Rough figures, taken from calculations and perturbed at random

- monoclinic HfO2 (space group P21/c), N on O's site next to Sn on Hf's site: approximate HSE06 (remark: some electrons of N_O–Sn_Hf(-3) may be the host's own) fixed-charge binding energy (q = -3) -0.34 eV